Q: What does ML-DFT-r2SCAN give for Zn7CoCr22S40 (Cm, no. 8)?
A: The predicted band gap is 0.5 eV.

Q: What does ML-r2SCAN+rVV10 give for Cs2TlNdCl6 (Fm-3m, no. 225) (remark: 4f levels left out)?
A: The predicted band gap is 4.4 eV.

Task: estimate the ML-DFT-r2SCAN result for MgTi3V2Si2O16 (P-4, no. 81).
Answer: predicted band gap 2.6 eV

Q: What does ML-DFT-r2SCAN give for SrPt2Si (C2/c, no. 15)?
A: The predicted band gap is 0.0 eV.

Task: estimate the ML-r2SCAN+U result for Ca2FeGaO6 (P21/c, no. 14).
Answer: predicted band gap 1.0 eV

Q: What does ML-DFT-r2SCAN give for LaInGa7Rh (Amm2, no. 38)?
A: The predicted band gap is 0.0 eV.

Task: estimate the ML-DFT-r2SCAN result for Ti2Ta4C3As3 (C2/c, no. 15).
Answer: predicted band gap 0.0 eV

Task: estimate the ML-DFT-r2SCAN result for La3Mg2Zn6Pd7 (Fm-3m, no. 225).
Answer: predicted band gap 0.0 eV

Q: What does ML-DFT-r2SCAN give for Ta4CoMnC (F-43m, no. 216)?
A: The predicted band gap is 0.0 eV.

Q: What does ML-DFT-r2SCAN give for BaGa3Cu2RhAu7 (I4/mcm, no. 140)?
A: The predicted band gap is 0.0 eV.

Q: What does ML-DFT-r2SCAN give for YMn4Au4Al4 (I4/mmm, no. 139)?
A: The predicted band gap is 0.0 eV.

Q: What does ML-DFT-r2SCAN give for Zr3ZnFe2Ni2Sn4 (Cmcm, no. 63)?
A: The predicted band gap is 0.0 eV.